Machine-learning estimates, not calculations

With ML-r2SCAN+rVV10, we obtain for chalcopyrite copper indium telluride (001)/tetragonal Ba₃In₂O₆(001) a work of separation per unit area of 0.67 J/m2.

With ML-r2SCAN+rVV10, we obtain for hexagonal thulium(101̄0)/hexagonal La₁₀Si₈O₃(101̄0) a work of separation per unit area of 2.22 J/m2.

Calculations on hexagonal thulium(0001)/orthorhombic BaAg₂(112) with ML-r2SCAN+rVV10 yield a work of separation per unit area of 1.95 J/m2.

With ML-r2SCAN+rVV10, we obtain for orthorhombic Sr₃As₄(110)/orthorhombic strontium pyroniobate (010) a work of separation per unit area of 0.67 J/m2.

Calculations on orthorhombic rubidium trisulfide (010)/tetragonal Sr₃Ti₂O₇(001) with ML-r2SCAN+rVV10 yield a work of separation per unit area of 0.45 J/m2.

With ML-r2SCAN+rVV10, we obtain for Pt(111) on WSi2(101) (molybdenum disilicide structure) (remark: this method has passed no lab check, and failed one on pairs that react) an interface separation energy of 4.47 J/m2.

With ML-r2SCAN+rVV10, we obtain for hexagonal magnesium(0001)/orthorhombic calcium bromide (010) (remark: this method failed a lab check: work of separation) a work of separation per unit area of 0.15 J/m2.

Calculations on P63/mcm Y5Ge3(10-10) on C2/m Sr2Ru3O10(100) with ML-r2SCAN+rVV10 yield a work of separation per unit area of 4.76 J/m2.